A fitted model's guesses for possibly hypothetical materials (not calculations)

Ca2NiSn6 (Amm2), (104) surface by ML-r²SCAN → work function φ 3.85 eV
LaSn3 on CdS(000-1) by ML-r²SCAN → specific interfacial energy -0.81 J m⁻²
Sc$_{7}$In$_{3}$ (P2$_{1}$/m) by ML-r²SCAN → predicted VBM–CBM gap 0.00 eV
Cs$_{2}$Se$_{2}$O$_{7}$ (C2/c), neutral O vacancy, O-rich by ML-r²SCAN → defect formation enthalpy ΔH$_{f}$ 0.78 eV
a-Si$_{0.72}$Al$_{0.15}$Ti$_{0.13}$O$_{1.93}$ by ML-r²SCAN (remark: a learned potential made the glass) → ΔE$_{f}$ -2.96 eV atom⁻¹
KSrPa$_{2}$O$_{6}$ (Cmmm) by ML-r²SCAN+rVV10 → predicted VBM–CBM gap 0.00 eV
rhombohedral CuAlO$_{2}$ (01$\bar{1}$2) on a BaSnO$_{3}$ (110) substrate, coincidence cell 3 by ML-r²SCAN+rVV10 with HSE06 band edges → VBM of CuAlO$_{2}$ relative to BaSnO$_{3}$ 2.09 eV
a-Si$_{0.71}$K$_{0.17}$P$_{0.12}$O$_{1.81}$ by ML-r²SCAN with HSE06's shift (remark: a learned potential made the glass; this method failed a lab check) → predicted Tauc bandgap E$_{g}$ 7.02 eV
SrMn2Ag (P4mm) by ML-r²SCAN → heat of formation 0.02 eV atom⁻¹
a-In$_{0.6}$Sn$_{0.28}$Si$_{0.12}$O$_{1.7}$ by ML-r²SCAN (remark: a learned potential made the glass) → ε(0) 14.3
Li2BaSiO4 (P3121) by an ML model of a calculation of effective masses (r²SCAN on HSE06's structure, without spin-orbit coupling) → mean hole effective mass m$_{h}$* 5.4 m_e
PdSb$_{2}$ contact to SiGe (110) by ML-r²SCAN → specific interfacial energy 0.78 J m⁻²